ML-DFT (r2SCAN) predicts that a (110) slab of RuZn₃ intermetallic (Pm-3m, No. 221) has a r²SCAN adsorption energy of H of -0.6 eV.
ML-DFT (r2SCAN) predicts that Y4Ta4Co2Re4C9 (P4/mmm) has an unscreened plasma frequency of 2.6 eV.
ML-hybrid DFT (HSE06) predicts that Ni₂IrLa intermetallic (P4/mmm, No. 123) has a predicted band gap of 0.0 eV.
ML-r²SCAN with hybrid band edges predicts that ML WS₂ covered by amorphous B₀.₇Ca₀.₃O₁.₃₅ (remark: a learned potential made the glass; this method failed a lab check) has a conduction band offset (B₀.₇Ca₀.₃O₁.₃₅ relative to WS₂) of 3.0 eV.
ML-DFT (r2SCAN) gives K₃Sn intermetallic (Pmmn, No. 59) a direction-averaged coefficient of linear thermal expansion (CLTE) at 300 K of 34 ppm/°C.
ML-r²SCAN+rVV10 predicts that monolayer ZrNCl on ZrSiSe has an unrelaxed work of adhesion of 0.2 J/m^2.
ML-DFT (r2SCAN) gives the (110) surface of Ni10B9Pt5 (I4/mcm) a surface energy of 1.9 J/m^2.
ML-HSE06+SOC predicts that the In₀.₁₈₇₅Al₀.₃₁₂₅Ga₀.₅Sb/GaSb₀.₄₃₇₅As₀.₅₆₂₅ interface grown on GaSb(001) (remark: this method failed a lab check) has a conduction band offset (GaAs₀.₅₆₂₅Sb₀.₄₃₇₅ relative to In₀.₁₈₇₅Al₀.₃₁₂₅Ga₀.₅Sb) of -0.8 eV.
ML-r²SCAN with HSE06's shift predicts that amorphous Si₀.₅₂Zr₀.₄₈O₂ (remark: a learned potential made the glass; this method failed a lab check) has a predicted Tauc optical gap of 5.6 eV.
ML-DFT (r2SCAN) gives Sr and Nb on each other's sites in SrNb₂O₄ (strontium niobium oxide) (Pbcm, No. 57) (charge: 0) an energy cost of swapping two nearby atoms of 7.8 eV.
ML-DFT (r2SCAN) gives MgPd₂Au intermetallic (P4/mmm, No. 123) a predicted band gap of 0.0 eV.
ML-DFT (r2SCAN) gives Ca₃Nd₄O₉ (calcium neodymium oxide) (R32, No. 155) a formation energy per atom of -3.4 eV per atom.
ML-DFT (r2SCAN) gives Ta₈Zn intermetallic (I4/mmm, No. 139) a compression modulus of 192 GPa.
ML-r²SCAN+rVV10 with HSE06 band edges gives TiN(001) on HfGeO₄(001) an n-type barrier height of 1.3 eV.
ML-r²SCAN+rVV10 with HSE06 band edges gives a hexagonal Zr(10-11) contact on trirutile Bi₂MgO₆(100), fit 2 (remark: this method failed a lab check) an n-type barrier height of -1.0 eV.
ML-DFT (r2SCAN) predicts that crystalline ZrC/amorphous Al₂O₃ (remark: a learned potential made the glass) has an unrelaxed W_sep of 1.6 J/m^2.
ML-r²SCAN and HSE06 predicts that Pr₂ZnO₄ (praseodymium zinc oxide) (I4/mmm, No. 139) has a high-frequency relative permittivity of 4.4.
ML-r²SCAN+rVV10 gives α-Ti₃SiC₂(0001) on SiO₂(101) [I-42d] (remark: this method failed a lab check) a work of separation W_sep of 3.4 J/m^2.
ML-DFT (r2SCAN) predicts that BaCdS2 (Pnma) has a hole mass of 1.1 m₀.
ML-DFT (r2SCAN) gives a (010) slab of HfB (hafnium boride) (Cmcm, No. 63) a work function φ of 3.6 eV.
ML-DFT (r2SCAN) gives Hf₁₂Mn₂Bi₄WAu₂ (P-3m1, No. 164) a predicted band gap of 0.0 eV.
ML-r²SCAN+rVV10 with HSE06 band edges predicts that Pt(111) on LiGaO2(010) (β-NaFeO2 structure) has an n-type barrier height of 2.2 eV.
ML-r²SCAN+D3 gives amorphous Sb₀.₁₂Te₀.₈₈ (remark: a learned potential made the glass) a predicted energy gap excluding band tails of 0.9 eV.
ML-r²SCAN+rVV10 with HSE06 band edges gives the tetragonal LaOBr(001)/orthorhombic BaZnOS(010) heterointerface a valence band offset (LaOBr relative to BaZnOS) of -1.6 eV.
ML-DFT (r2SCAN) predicts that Cr₂In₅GaAg intermetallic (C2/m, No. 12) has a predicted band gap of 0.0 eV.
ML-DFT (r2SCAN) predicts that amorphous Ge38In22Sb12Se28 (remark: a learned potential made the glass) has a static dielectric constant ε_0 of 29.
ML-DFT (r2SCAN) gives Y₃TiIn intermetallic (P-1, No. 2) an unscreened plasma frequency of 1.4 eV.
an ML model of a dielectric-dependent hybrid+SOC predicts that the Pb₀.₅Sr₀.₅TiO₃/Ba₀.₅Sr₀.₅Sn₀.₇₅Ge₀.₂₅O₃ interface grown on BiScO₃(001) (remark: this method failed a lab check) has a conduction band offset (Ba₀.₅Sr₀.₅Sn₀.₇₅Ge₀.₂₅O₃ relative to Sr₀.₅Pb₀.₅TiO₃) of -0.8 eV.
ML-G0W0 with spin-orbit coupling predicts that Mg₁₆Hf₇ZrO₃₂ (magnesium hafnium zirconium oxide) (C2/m, No. 12) has a predicted band gap of 6.8 eV.
ML-r²SCAN+rVV10 gives cubic ScPtSb(100) on orthorhombic LaFeO₃(110), fit 3 (remark: this method failed a lab check) a work of separation W_sep of 1.4 J/m^2.
ML-DFT (r2SCAN) predicts that a-SiO₂/(Dy,Y)O_x/a-HfO₂ (Dy:Y = 75:25 in the interlayer) (remark: a learned potential made the glass; this method failed a lab check; the HfO2 is largely crystalline) has a ΔV_T of -0.39 V.
ML-r²SCAN with HSE06 band edges gives a Ga substitutional on Ge (GaGe) in α-Ge₃N₄ (remark: further charges may be stable) an acceptor ionization energy (0/-) of 1.0 eV.